Formula	Space group	Method	Remark	Magnetic moment [μB per atom]
trigonal VAlNa	P$\bar{3}$m1	ML-optB86b-vdW	-	0.000
orthorhombic SnRh$_{2}$Pr$_{2}$	Immm	ML-PBEsol	4f moments left out	0.000
Sr4Y2Si2O11	I222	ML-r²SCAN0	-	0.000
GeSnSe3	Pnma	ML-r²SCAN+U	-	0.000